Note: every value here is a machine-learned estimate of the named method's result; none was calculated or measured. Some random noise has been added.

According to estimated r2SCAN, the dopant segregation energy (positive if the dopant prefers the semiconductor interior to every interface site) for interstitial Pd at the interface between amorphous Al0.6Ti0.4O1.7 and Si(001) (remark: an idealized interface; a learned potential made the glass) equals about -0.1 eV.
Evaluating the binding energy (neutral pair relative to its separate neutral parts, positive if bound) for the first-neighbour pair formed by one Bi atom in place of a host Ge atom and a single Pt atom replacing Si in SiGe, ordered as zinc blende (the real alloy is random) with estimated HSE06 gives 1.52 eV.
With exchange and correlation described by estimated r2SCAN, the segregation energy per atom (most stable interface position minus a position inside the semiconductor) for a single Cl interstitial sitting between the Hf3Ge2 film and the Si(001) surface (remark: an idealized interface) is -3.6 eV.
The estimated r2SCAN+rVV10 prediction for the work of separation (relaxed separated slabs minus the joined interface, per unit area, with the impurity on its preferred side) of Ag(111)/Al2O3(0001) (corundum structure) with an amount of H equivalent to 0.42 ML between film and substrate (remark: this method failed a lab check: a work of adhesion's change between two substrates) is 0.82 J/m².
Estimated neutral-pair binding energy (positive when the pair is more stable than its separate neutral parts) for interstitial B as a nearest neighbour of In at a site normally held by B in BAs (estimated HSE06): 1.0 eV.
The table lists the estimated r2SCAN interfacial work of separation for the Ni(001)-on-N-ended TaN(11-21) (ε-TaN structure) interface carrying Cr at a dose of 3.8e14 cm^-2 (remark: not checked against measurements) as 3.1 J/m2.
For reference, the estimated r2SCAN segregation energy (negative when the best interface site is more stable than a site inside the semiconductor) for one As atom in place of a host Si atom placed at the CuTe-on-Si(110) interface (remark: an idealized interface) is -1.3 eV.
Question: For an interface between Ca (fcc) and Si(110) containing one N atom in an interstitial position (remark: an idealized interface), what is the interfacial segregation energy in estimated r2SCAN? Answer: -3.1 eV.
For a single Mn interstitial at the GdSi/Ge(001) interface (remark: an idealized interface), the estimated r2SCAN energy of segregation (dopant at the optimal interface site minus dopant in the semiconductor) is -3.5 eV.
If estimated HSE06 is used for the Hf interstitial added to the vacancy-dopant cluster Sb4V in Si (Fd-3m), the resulting interstitial detachment energy (cost of moving the added interstitial far from the cluster, all species neutral) is 1.1 eV.
Within the estimated HSE06 approximation, the binding energy (drop in energy from two distant neutral defects to one neutral pair) for a defect pair in SiGe with H substituting for Si next to Ta substituting for Ge takes the value about 2.7 eV.
